AlZnCu3 in #63 by ML-r²SCAN → L* 80.8
ZnBa2Sb3As2 in #162 by ML-r2SCAN+rVV10 → L* 71.1
Rh5PtSr6 in #65 by ML-r²SCAN → L* 78.3
AlAg4Sr2Ge3 in #115 by ML-r²SCAN → L* 77.4
Pd9Rh26Nb9 in #8 by ML-r²SCAN → L* 83.9
Rh5CoTa6 in #71 by ML-r²SCAN → L* 80.3
MnAg5 in Immm by ML-r²SCAN → L* 88.4
Be2Ni2Y3Si4 in #71 by ML-r²SCAN → L* 72.5